Q: What does ML-DFT (r2SCAN) give for Ti4MnV4Zn3 [Cmcm]?
A: The formation energy with spin-orbit coupling is -0.10 eV/atom.

Q: What does ML-r2SCAN+rVV10 give for Cs3Rb5(SH)4I4 [R3m]?
A: The formation energy with spin-orbit coupling is -1.22 eV/atom.

Task: estimate the ML-r2SCAN+rVV10 result for Ba2TeS [P63/mmc].
Answer: formation energy with spin-orbit coupling -2.23 eV/atom

Task: estimate the ML-DFT (r2SCAN) result for W2Nb2AuC3 [P63/mmc].
Answer: formation energy with spin-orbit coupling -0.31 eV/atom